# Machine-learning estimates for possibly hypothetical materials

Compound	Symmetry	System	Theory	Valence band maximum below the vacuum level [eV]
LuGaO2(01-12) surface	R-3m, no. 166	from the bulk band edges	ML-r²SCAN	3.8
Sn3(AsO4)2(10-2) surface	P2_1/c, no. 14	from the bulk band edges	ML-r²SCAN	6.0
CaLaCuS3(100) surface	Pnma, no. 62	from the bulk band edges	ML-r²SCAN	5.1
Na3Fe2CuBiO7	P-1	(101) surface, from the bulk band edges	ML-HSE06	5.0